Formula & Theory & Remark & ΔEc (second layer relative to the first layer) [eV] \\
\hline
junction between Ge0.46875Si0.53125 and Si0.6875Ge0.1875Sn0.125, (001) orientation, at the in-plane lattice constant of Si0.75Ge0.25 & ML-HSE06+SOC & this method failed a lab check & -0.13 \\
junction between InAs and Al0.25Ga0.75P0.0625Sb0.9375, (001) orientation, at the in-plane lattice constant of InAs & ML-HSE06+SOC & this method failed a lab check & 1.07 \\
junction between GaP0.0625As0.9375 and In0.125Al0.25Ga0.625P, (001) orientation, at the in-plane lattice constant of GaAs & ML-HSE06+SOC & this method failed a lab check & 0.04 \\
junction between In0.375Al0.375Ga0.25As and Ga0.0625Al0.9375As, (001) orientation, at the in-plane lattice constant of GaAs0.8125Sb0.1875 & ML-HSE06+SOC & this method failed a lab check & 0.17 \\
junction between Zn0.625Mg0.375S0.5625Se0.4375 and Al0.625Ga0.375As0.125Sb0.875, (001) orientation, at the in-plane lattice constant of InP & ML-HSE06+SOC & this method failed a lab check & 0.35 \\
junction between In0.375Al0.625As0.1875Sb0.8125 and Al0.375In0.625Sb, (001) orientation, at the in-plane lattice constant of In0.625Al0.375Sb & ML-HSE06+SOC & this method failed a lab check & -0.02 \\
junction between Ga0.8125In0.1875Sb and In0.125Al0.75Ga0.125As0.8125Sb0.1875, (001) orientation, at the in-plane lattice constant of In0.125Al0.875Sb & ML-HSE06+SOC & this method failed a lab check & 0.10 \\
GaAs/Si0.21875Ge0.6875Sn0.09375 on GaAs(001) & ML-HSE06+SOC & this method failed a lab check & 0.03 \\
junction between Si and AlP0.875As0.125, (110) orientation, at the in-plane lattice constant of Ge & ML-HSE06+SOC & this method failed a lab check & 0.18 \\
junction between Ga0.0625In0.9375As and Ga0.1875In0.8125As, (110) orientation, at the in-plane lattice constant of Cd0.125Mg0.875Se & ML-HSE06+SOC & this method failed a lab check & 0.00 \\
junction between In0.3125Ga0.6875As0.75Sb0.25 and In0.1875Al0.0625Ga0.75As0.375P0.625, (001) orientation, at the in-plane lattice constant of GaP0.75Sb0.25 & ML-HSE06+SOC & this method failed a lab check & 0.42 \\
junction between In0.5Al0.0625Ga0.4375As and Zn0.4375Cd0.5625S0.6875Te0.3125, (001) orientation, at the in-plane lattice constant of InP & ML-HSE06+SOC & this method failed a lab check & 0.27 \\
Zn0.1875Cd0.8125Se/GaSb on GaSb(001) & ML-HSE06+SOC & this method failed a lab check & 0.57 \\
junction between InSb and Zn0.3125Cd0.6875Se0.9375Te0.0625, (001) orientation, at the in-plane lattice constant of GaSb & ML-HSE06+SOC & this method failed a lab check & -0.28 \\
junction between In0.3125Ga0.6875As0.75Sb0.25 and Al0.125Ga0.875As0.8125Sb0.1875, (001) orientation, at the in-plane lattice constant of InP & ML-HSE06+SOC & this method failed a lab check & 0.22 \\
junction between MgS and Ga0.5In0.5P, (110) orientation, at the in-plane lattice constant of ZnSe0.8125Te0.1875 & ML-HSE06+SOC & this method failed a lab check & -0.57 \\
junction between Ga0.25In0.75As and Ga0.25In0.75P, (110) orientation, at the in-plane lattice constant of GaAs0.4375Sb0.5625 & ML-HSE06+SOC & this method failed a lab check & 0.30 \\
junction between InP0.8125As0.1875 and GaSb0.3125As0.6875, (001) orientation, at the in-plane lattice constant of InP & ML-HSE06+SOC & this method failed a lab check & 0.08 \\
Al0.125Ga0.875As0.5625Sb0.4375/InP on GaAs(001) & ML-HSE06+SOC & this method failed a lab check & -0.38 \\
In0.5Ga0.5As/InAs0.6875P0.3125 on AlP0.6875Sb0.3125(001) & ML-HSE06+SOC & this method failed a lab check & -0.10 \\
junction between AlSb0.625As0.375 and In0.25Al0.75As0.3125Sb0.6875, (001) orientation, at the in-plane lattice constant of GaP0.1875Sb0.8125 & ML-HSE06+SOC & this method failed a lab check & 0.12 \\
junction between Hg0.6875Zn0.3125S0.6875Te0.3125 and ZnTe, (110) orientation, at the in-plane lattice constant of CdTe & ML-HSE06+SOC & this method failed a lab check & 1.60 \\
junction between CdSe and AlSb, (001) orientation, at the in-plane lattice constant of GaSb & ML-HSE06+SOC & this method failed a lab check & 1.29 \\
junction between GaSb0.375As0.625 and Zn0.3125Cd0.6875S0.9375Se0.0625, (110) orientation, at the in-plane lattice constant of GaAs & ML-HSE06+SOC & this method failed a lab check & -0.45 \\